Estimates, from a fitted model

Caption: Ir2Se6W unit cell. ML-estimated elastic constant C13: 103 gigapascals.